Machine-learning estimates, not calculations

## Pbcn Mo$_2$C(101)/I4/mmm Hf$_3$Te$_2$(001) interface
ML-r2SCAN+rVV10 results
work of separation: 1.47 J/m²

## Cmcm CaAg(001)/P6$_3$/mmc C(0001) interface
ML-r2SCAN+rVV10 results
work of separation: 0.66 J/m²

## P63/mmc Be(10-11) on I4/mcm Mo2B(211)
ML-r2SCAN+rVV10 results
work of separation: 4.42 J/m²

## Pmc2$_1$ AlGaN$_2$(010) [wurtzite (10-10)]/P-3m1 CaZn$_2$P$_2$(10-11) interface
ML-r2SCAN+rVV10 results
work of separation: 1.14 J/m²